However they are worded, all statements below give machine-learned estimates of the named method's results, not calculations or measurements. Some random noise has been added.

ML-r²SCAN predicts the interfacial dopant segregation energy for the Pd interstitial placed at the YCu2-on-Si(111) interface (remark: an idealized interface) to be about -2.2 eV.
For the Mo interstitial located at the Si(001)/ZrNi3 boundary (remark: an idealized interface), ML-r²SCAN gives the interfacial segregation energy (energy at the preferred interface site, taking the semiconductor interior as zero) as -1.84 eV.
The ML-r²SCAN value of the bulk-to-interface segregation energy for the Na_i defect at the interface of CoSi2 on Ge(001) (remark: an idealized interface) is -2.3 eV.
With the ML-r²SCAN functional, the bulk-to-interface transfer energy (dopant energy at the best interface site minus that in the semiconductor) for an interstitial Cu atom at the buried interface of MoNi3 (relaxed from COD 1522820)-covered Ge(111) (remark: an idealized interface) works out to about -1.32 eV.
The ML-r²SCAN number for the interfacial dopant segregation energy of a substitutional C atom at the interface of C49-TiSi2 on SiGe(110) (remark: an idealized interface) is -0.8 eV.
